Machine-learning estimates, not calculations

ML-predicted HSE06 hybrid DFT run on wurtzite ZnO (P6_3mc), Cu_i–Ti_Zn (remark: shallow levels aren't counted) finished: (+2/+3) defect level above the top of the valence band = 1.78 eV
ML-predicted HSE06 hybrid DFT run on β-Ga2O3 (C2/m), Sc on Ga's site next to interstitial Fe (remark: shallow levels aren't counted) finished: (0/+1) defect level above the top of the valence band = 3.66 eV
ML-predicted HSE06 hybrid DFT run on zinc-blende SiGe, F_i–Ni_Si, an ordered alloy (remark: shallow levels aren't counted) finished: (0/+1) defect level above the top of the valence band = 0.17 eV
ML-HSE06 hybrid DFT run on monoclinic HfO2 (P21/c), Br on O's site next to Ti on Hf's site (remark: shallow levels aren't counted) finished: (+1/+3) defect level above the top of the valence band = 0.82 eV
ML-estimated HSE06 hybrid DFT run on zinc-blende GaP (F-43m), C_i–F_P (remark: shallow levels aren't counted) finished: (−1/0) defect level above the top of the valence band = 1.79 eV
ML-estimated HSE06 hybrid DFT run on α-quartz SiO2 (P3_221), F_i–As_O (remark: shallow levels aren't counted) finished: (0/+1) defect level above the top of the valence band = 2.78 eV
ML-predicted HSE06 hybrid DFT run on alpha-SnO (P4/nmm), Li_i–Al_Sn (remark: shallow levels aren't counted) finished: (0/+1) defect level above the top of the valence band = 0.03 eV
ML-estimated HSE06 hybrid DFT run on zircon-type HfSiO4, F_i–Br_O (remark: shallow levels aren't counted) finished: (0/+1) defect level above the top of the valence band = 1.4 eV
ML-estimated HSE06 hybrid DFT run on 4H-SiC (P63mc), B on C's site next to interstitial N (remark: shallow levels aren't counted) finished: (+2/+3) defect level above the top of the valence band = 0.16 eV
ML-HSE06 hybrid DFT run on wurtzite GaN, Ta_Ga–Mg_Ga (remark: shallow levels aren't counted) finished: (0/+1) defect level above the top of the valence band = 2.95 eV
ML-HSE06 hybrid DFT run on cubic MgO (Fm-3m), Va_Mg–I_O (remark: shallow levels aren't counted) finished: (−1/+1) defect level above the top of the valence band = 1.8 eV
estimated HSE06 hybrid DFT run on zinc-blende GaSb (F-43m), interstitial vanadium (V, which isn't a vacancy) next to interstitial vanadium (V, which isn't a vacancy) (remark: shallow levels aren't counted) finished: (0/+1) defect level above the top of the valence band = 0.46 eV
estimated HSE06 hybrid DFT run on bixbyite In2O3 (Ia-3), Mg on In's site next to interstitial O (remark: shallow levels aren't counted) finished: (−1/0) defect level above the top of the valence band = 1.71 eV
ML-predicted HSE06 hybrid DFT run on α-Al2O3 (R-3c), Li_i–Ba_Al (remark: shallow levels aren't counted) finished: (+1/+2) defect level above the top of the valence band = 0.89 eV
surrogate HSE06 hybrid DFT run on CaF2 (Fm-3m), S on F's site next to interstitial Cr (remark: shallow levels aren't counted) finished: (+5/+6) defect level above the top of the valence band = 1.38 eV
ML-predicted HSE06 hybrid DFT run on CuAu-I ordered InGaAs2, Na_Ga–Li_Ga, an ordered alloy (remark: shallow levels aren't counted) finished: (−1/0) defect level above the top of the valence band = 0.23 eV
surrogate HSE06 hybrid DFT run on monoclinic HfZrO4 (Pc), K_i–F_O, an ordered alloy (remark: shallow levels aren't counted) finished: (0/+2) defect level above the top of the valence band = 4.95 eV
ML-predicted HSE06 hybrid DFT run on cubic BN, Li_i–La_B (remark: shallow levels aren't counted) finished: (−1/+1) defect level above the top of the valence band = 5.2 eV
ML-HSE06 hybrid DFT run on bixbyite Sc2O3, F_O–Cl_O (remark: shallow levels aren't counted) finished: (0/+1) defect level above the top of the valence band = 4.94 eV
ML-HSE06 hybrid DFT run on hexagonal La2O3, Ti_La–Sr_La (remark: shallow levels aren't counted) finished: (0/+1) defect level above the top of the valence band = 0.61 eV
surrogate HSE06 hybrid DFT run on bromellite (BeO), Va_Be–Mo_Be (remark: shallow levels aren't counted) finished: (+1/+2) defect level above the top of the valence band = 0.58 eV
surrogate HSE06 hybrid DFT run on monoclinic ZrO2 (P21/c), N on O's site next to interstitial O (remark: shallow levels aren't counted) finished: (−3/−1) defect level above the top of the valence band = 2.89 eV
ML-HSE06 hybrid DFT run on cubic Y2O3 (Ia-3), Va_O–Zn_Y (remark: shallow levels aren't counted) finished: (−3/−2) defect level above the top of the valence band = 5.41 eV
ML-predicted HSE06 hybrid DFT run on cubic BAs (F-43m), F on As's site next to Si on B's site (remark: shallow levels aren't counted) finished: (+1/+2) defect level above the top of the valence band = 0.01 eV
surrogate HSE06 hybrid DFT run on ceria (CeO2) (Fm-3m), Va_O–Nb_Ce (remark: shallow levels aren't counted) finished: (+2/+3) defect level above the top of the valence band = 2.77 eV
estimated HSE06 hybrid DFT run on zinc-blende AlAs, Va_Al–Va_Al (remark: shallow levels aren't counted) finished: (−1/0) defect level above the top of the valence band = 0.72 eV
surrogate HSE06 hybrid DFT run on 2H-MoS2 (P63/mmc), Be on Mo's site next to Si on Mo's site (remark: shallow levels aren't counted) finished: (−2/−1) defect level above the top of the valence band = 0.53 eV
ML-HSE06 hybrid DFT run on 2H-WS2 (P6_3/mmc), As_W–Al_W (remark: shallow levels aren't counted) finished: (−2/−1) defect level above the top of the valence band = 0.54 eV
estimated HSE06 hybrid DFT run on antiferrodistortive SrTiO3, Li_i–Cl_i (remark: shallow levels aren't counted) finished: (+1/+2) defect level above the top of the valence band = 1.69 eV
ML-HSE06 hybrid DFT run on beta-Si3N4 (P6_3/m), Mg_Si–C_Si (remark: shallow levels aren't counted) finished: (−2/−1) defect level above the top of the valence band = 1.99 eV
ML-estimated HSE06 hybrid DFT run on Ge-I, In_Ge–Al_Ge (remark: shallow levels aren't counted) finished: (−2/−1) defect level above the top of the valence band = 0.37 eV
ML-predicted HSE06 hybrid DFT run on zinc-blende ZnSe, F_i–As_Se (remark: shallow levels aren't counted) finished: (−2/−1) defect level above the top of the valence band = 1.1 eV